Estimates, from a fitted model

Columns: ML-estimated bandgap [electronvolts]; ML-estimated enthalpy of formation ΔH_f [eV per atom]; ML-estimated static dielectric constant
gadolinium ytterbium vanadium oxide Gd0.34Yb0.66VO4 | 3.59 -3.1 11.3
Ga0.75AgSe2In0.25 | 1.63 -0.50 10.1
SrRb2GeS3.76Se0.24 | 3.36 -1.5 8.9
Si0.9Ge0.1O2 | 7.74 -3.0 4.85
Ga0.68In0.32As0.49P0.51 | 1.69 -0.43 12.7
TiSn4Pb3O12 | 3.32 -1.9 112
barium ytterbium sulfide BaYb2S4 | 2.43 -2.3 14.4
ZnPrSi3GeN7 | 4.15 -1.1 12.9
Cs0.95Rb0.05NbSe2O7 | 4.06 -1.8 21.6
V4B0.7Cr1.3O13 | 2.05 -2.4 8.8
C3SrMnN3 | 2.78 -0.31 7.4
yttrium tin oxide Y1.8Sn0.2O3 | 5.44 -3.7 12.9
cesium niobium thallium sulfide Cs2NbTlS4 | 2.74 -1.2 11.2
Zn2AgAlSe4 | 2.37 -0.78 8.7
Cs2Pt3Te0.05S3.95 (Fmmm, #69) | 1.87 -0.8 9.6
Tl2InGa0.9Al0.1Se4 | 1.61 -0.61 23.7
lithium gallium cobalt oxide LiGa0.54Co0.46O2 | 2.79 -2.0 11.7
lanthanum bismuth gallium oxide LaBiGa2O6 | 3.03 -2.3 32.4
In1.21Sb0.79Se0.3 | 0.24 -0.24 17.5
nickel tungsten oxide Ni2W4O11 | 1.43 -1.9 16.2
Sr2ZnCu2S1.4I0.6O2 | 2.53 -1.7 16.4
cesium nickel tungsten oxide CsNi0.18W1.82O6 | 3.06 -2.2 19.3
DyV2Bi0.94P0.06O8 | 2.67 -2.6 22.4
Sr4Ga6Se0.15S0.85O16 | 4.89 -2.5 9.3